formula  symmetry  case  theory  remark  result
cubic Be15MnS16  I-43m  S(i) diffusion, path: the easiest  ML-r2SCAN+rVV10 on a learned potential's paths  -  diffusion energy barrier 0.5 eV
rhombohedral Cu2BeSiSe4  R-3m  -  ML-DFT-r2SCAN  -  estimated energy band gap 0.1 eV
(011) orthorhombic Ge3F4 surface  Pbam  from the bulk band edges  ML-DFT-r2SCAN  -  valence band maximum below the vacuum level 6.0 eV
ML GaTe/In(101) interface  -  -  ML-r2SCAN+rVV10  -  Wad (unrelaxed) 0.3 J m⁻²
monoclinic C6H5O4N3  P21/c  -  ML-DFT-HSE06  -  estimated energy band gap 3.3 eV
Zr3Ir3GeSi2  Cmcm  -  ML-DFT-r2SCAN  -  bulk modulus K 214 GPa
rhombohedral Zr5Rb8  R-3m  -  ML-r2SCAN, from the Fermi surface  -  directionally averaged Drude plasma energy 1.5 eV
ML GaS/Os(10-10) interface  -  -  ML-r2SCAN+rVV10  -  Wad (unrelaxed) 1.3 J m⁻²
tetragonal AgGaSiS4  I-4  Ho-on-Ga substitution (HoGa), growth conditions giving the lowest defect formation energy  ML-r2SCAN with HSE06 band edges  further charges may be stable  defect formation energy at mid-gap 1.2 eV
(114) orthorhombic Ca3Fe2O5 surface  Immm  from the bulk band edges  ML-r2SCAN+U  -  valence band maximum below the vacuum level 3.6 eV
cubic IrSbTe  P213  I-on-Te substitution (ITe)  ML-DFT-HSE06  further charges may be stable  trap level Et − Ev (+/0) 1.2 eV
Ba4Sr2Cd2HgP6  P-1  -  ML-DFT-r2SCAN  -  mean κ_lat at room temperature with no phonon–isotope scattering (r2SCAN phonon BTE) 1.2 W/(m·K)
film of Tl3Co on SiO2  -  -  ML-DFT-r2SCAN  a learned potential made the glass  W_sep (unrelaxed) 0.1 J m⁻²
GaP(110) on TaB2(10-11)  -  -  ML-r2SCAN+rVV10  this method failed a lab check  interface separation energy 1.5 J m⁻²
SmRh(110) contact on PbZrO3(001)  -  -  ML-r2SCAN+rVV10 with HSE06 band edges  this method failed a lab check; 4f levels left out  n-type barrier height 0.3 eV
Ta2Se(001) on Ti3SiC2(0001)  -  -  ML-r2SCAN+rVV10  this method failed a lab check  interface separation energy 2.1 J m⁻²
(01-12) rhombohedral Zr6CuN surface  R-3  -  ML-DFT-r2SCAN  -  surface energy per unit area 1.8 J m⁻²
(211) tetragonal magnesium indium selenide surface  I-42m  -  ML-r2SCAN+rVV10  -  surface energy per unit area 0.6 J m⁻²
SrSnO3/Ba0.5Ca0.5HfO3 on LaInO3(001)  -  -  an ML model of a dielectric-dependent hybrid + SOC  this method failed a lab check  ΔEc (Ba0.5Ca0.5HfO3 relative to SrSnO3) 2.2 eV
Y3Nb2In2Ga2O3  R-3m  -  ML-DFT-r2SCAN  -  bulk modulus K 111 GPa
LaGaO3(100)/MgB9N(0001) heterostructure  -  -  ML-r2SCAN+rVV10 with HSE06 band edges  -  ΔEv (LaGaO3 relative to MgB9N) -2.8 eV
monoclinic NaHg2InSe4  Cm  -  ML-r2SCAN+rVV10  without LO-TO splitting  ω_max(Γ) 239 1/cm
(10-1) monoclinic GdAgO4 surface  C2/c  -  ML-DFT-r2SCAN  -  surface energy per unit area 0.9 J m⁻²
non-crystalline C75H14Ta11 (2.117 g/cc)  -  -  ML-r2SCAN+rVV10  a learned potential made the glass  elastic modulus 203 GPa
orthorhombic Pb2Sb2S5  Pnma  As-on-Pb substitution (AsPb), growth conditions giving the lowest defect formation energy  ML-r2SCAN with HSE06 band edges  further charges may be stable  defect formation energy at mid-gap 0.2 eV
orthorhombic AgSnIrS3  Cmcm  -  ML-DFT-r2SCAN  -  estimated energy band gap 0.1 eV
IrGe4(10-11) contact on Sr3SbN(110) (Pm-3m)  -  -  ML-r2SCAN+rVV10 with HSE06 band edges  this method failed a lab check  n-type barrier height 0.7 eV
LiBiTe2  R-3m  -  ML-r2SCAN+rVV10  -  effective mass of holes 0.6 m_0
orthorhombic Gd4TiNb6Ge9Te  Cmcm  -  ML-DFT-r2SCAN  -  shear elastic modulus 75 GPa
beta-ferric oxide  -  Fe self-interstitial (Fe(i))  ML-r2SCAN with HSE06 band edges  further charges may be stable  trap level Et − Ev (0/-) 3.1 eV
tetragonal Mg3Sc4Nb3Zn19Ni3  P4/mmm  -  ML-DFT-r2SCAN  -  shear elastic modulus 54 GPa
cubic Lu3Y5O12  Ia-3d  -  ML-r2SCAN, without spin-orbit coupling, over all directions  -  conduction-band effective mass 0.5 m_0